Machine-learning estimates, not calculations

[ML-HSE06] polar orthorhombic HfO2, complex of rhenium in place of one hafnium atom and scandium in place of one hafnium atom (remark: shallow levels aren't counted): ε(+2/+1) referenced to the valence band edge = 2.4 eV
[surrogate r2SCAN] SiC (F-43m), vacancy-assisted As on C sites (with V_C) in charge state -2, 3C: migration barrier = 4.05 eV
[ML-HSE06] hexagonal GaN, Ta on Ga's site next to interstitial Ga: binding energy (positive if they attract) (Ta_Ga(+2) + Ga_i(+1) → Ta_Ga–Ga_i(+3)) = 0 eV
[surrogate HSE06] HfZrO4 (Pc), As on O's site next to interstitial Co, an ordered alloy (remark: shallow levels aren't counted): ε(+4/+3) − E_V = 1.78 eV
[estimated HSE06] α-Al2O3, vacancy on the oxygen site beside substitutional aluminum on the oxygen sublattice (remark: shallow levels aren't counted): transition level above valence band (0/-1) = 5.06 eV
[surrogate HSE06] zinc-blende AlAs, complex of the Ge-on-Al substitution and Na substituting for Al at nearest-neighbour separation (remark: shallow levels aren't counted): (+1/0) level measured from the valence band maximum = 0.21 eV
[ML-HSE06] w-AlN, Se_N-Co_i pair: energy released by the reaction Se_N(+1) + Co_i(+2) → Se_N–Co_i(+3) = -1.15 eV
[ML-estimated r2SCAN] ZnSe (F-43m), vacancy-mediated La_Zn (V_Zn partner) in the -1 charge state, zinc-blende: migration barrier = 1.81 eV
[estimated r2SCAN] MgO, Nb on interstitial sites, q = +5, rock-salt: migration barrier = 3.59 eV
[surrogate HSE06] α-quartz SiO2, Sn on Si's site next to a vacancy of O: binding energy (positive if they attract) (Sn_Si(-1) + v_O(0) → Sn_Si–v_O(-1)) = 1.89 eV
[ML-HSE06] cubic BAs (F-43m), 1NN complex of one K atom in an interstitial position with I at a site normally held by As: binding energy with the Fermi level at the valence band's top = -0.97 eV
[ML-estimated r2SCAN] ZrO2 (P42/nmc), mobile interstitial Ag, q = +2, tetragonal: migration energy = 1.96 eV
[surrogate r2SCAN] In2O3 (Ia-3), Ga(i)(+3), bixbyite: hopping barrier for long-range diffusion = 1.06 eV
[ML-predicted HSE06] cubic diamond (C), nearest-neighbour configuration of the Ti_C substitutional defect and substitutional As on the C site: binding energy evaluated at the valence band's top = -0.78 eV
[surrogate HSE06] ZB GaAs, single Nb atom replacing Ga next to the Ag_Ga substitutional defect: pair binding energy (Ag_Ga(-1) + Nb_Ga(+2) → Ag_Ga–Nb_Ga(+1)) = 0.68 eV
[estimated HSE06] diamond-cubic Ge, interstitial F atom and Pd at a site normally held by Ge side by side: binding energy for Pd_Ge(-1) + F_i(-1) → Pd_Ge–F_i(-2) = 0.17 eV